* CdS$_{0.375}$Se$_{0.5625}$Te$_{0.0625}$/Hg$_{0.4375}$Cd$_{0.5625}$S$_{0.6875}$Te$_{0.3125}$ heterojunction, (001) orientation, at the in-plane lattice constant of ZnTe: ML-HSE06 + spin-orbit coupling predicted E$_g$(CdS$_{0.375}$Se$_{0.5625}$Te$_{0.0625}$) 1.45 eV
* TiMn4P2 [R-3m]: ML-r²SCAN resistivity × MFP along the best axis 18.5 ×10⁻¹⁶ Ω m²